Estimated by a model fitted to DFT

* Fm-3m Al(100) on Pm-3m CuAu3(100): ML-r²SCAN+rVV10 work of separation 3.5 J/m^2
* zircon-type HfSiO₄(110) with a monoclinic TiO(001) overlayer: ML-r²SCAN+rVV10 (remark: this method failed a lab check: work of separation) work of separation 1.8 J/m^2
* tetragonal CaHCl(001) with a tetragonal Sr₃Ti₂O₇(001) overlayer: ML-r²SCAN+rVV10 work of separation 0.5 J/m^2
* rhombohedral KDyS₂(101̄4) with a B35 CoSn(101̄0) overlayer: ML-r²SCAN+rVV10 (remark: this method failed a lab check: work of separation) work of separation 1.1 J/m^2
* Fm-3m CeO2(111) on F-43m ZnS(111)A: ML-r²SCAN+rVV10 work of separation 1 J/m^2
* hexagonal NiSb(101̄0) with a B2 YbIn(100) overlayer: ML-r²SCAN+rVV10 work of separation 2 J/m^2
* I4/mcm Fe2B(101) on R32 Ni3Se2(01-12): ML-r²SCAN+rVV10 work of separation 1.9 J/m^2
* palmierite-type Ba₃P₂O₈(0001) with a cubic AlP(110) overlayer: ML-r²SCAN+rVV10 work of separation 0.4 J/m^2
* rhombohedral ZnTiO₃(0001) with a CrB-type TaB(001) overlayer: ML-r²SCAN+rVV10 (remark: this method failed a lab check: work of separation) work of separation 2.4 J/m^2
* tetragonal BaS₃(100) with an orthorhombic Mo₂C(101) overlayer: ML-r²SCAN+rVV10 (remark: this method failed a lab check: work of separation) work of separation 2.5 J/m^2
* hexagonal Ho(0001) with a hexagonal Mg(101̄0) overlayer: ML-r²SCAN+rVV10 work of separation 1.9 J/m^2
* P-6m2 ZrTe(10-10) on Pnma Sr2Sn(001): ML-r²SCAN+rVV10 (remark: this method failed a lab check: work of separation) work of separation 0.8 J/m^2
* cubic HfW₂(100) with a body-centered cubic Li(100) overlayer: ML-r²SCAN+rVV10 work of separation 2.5 J/m^2
* Pnma Cr3C(001) on Pmc21 AlGaN2(110) [wurtzite (10-10)]: ML-r²SCAN+rVV10 (remark: this method failed a lab check: work of separation) work of separation 4 J/m^2
* P6/mmm ZrB2(10-11) on P4/mmm TiAlN2(001) [rock salt (100)]: ML-r²SCAN+rVV10 work of separation 2.9 J/m^2
* β-Ta₂N(112̄1̄) with a hexagonal Hf(0001) overlayer: ML-r²SCAN+rVV10 work of separation 5 J/m^2
* hexagonal NbN(101̄1) with an orthorhombic CuTe(001) overlayer: ML-r²SCAN+rVV10 work of separation 2 J/m^2
* tetragonal V₃B₂(110) with a rhombohedral Pd₂₀Te₇(011̄2) overlayer: ML-r²SCAN+rVV10 work of separation 4.3 J/m^2
* cubic ZnTe(111)A with a cubic InP(111)B overlayer: ML-r²SCAN+rVV10 work of separation 2 J/m^2
* orthorhombic Zn₂SnO₄(001) [spinel (100)] with a rhombohedral CuGaO₂(011̄2) overlayer: ML-r²SCAN+rVV10 work of separation 1.8 J/m^2
* Zn(0001) on TaSi2(10−11) (C40 structure): ML-r²SCAN+rVV10 (remark: this method has passed no lab check, and failed one on pairs that react) work of separation 2.1 J/m^2
* pyrite CuS₂(100) with a 3C-Ag(111) overlayer: ML-r²SCAN+rVV10 work of separation 1 J/m^2
* hexagonal Re(0001) with a tetragonal CoPt(001) overlayer: ML-r²SCAN+rVV10 work of separation 4.9 J/m^2
* L12 ThRh₃(110) with a body-centered cubic Ta(110) overlayer: ML-r²SCAN+rVV10 work of separation 5.3 J/m^2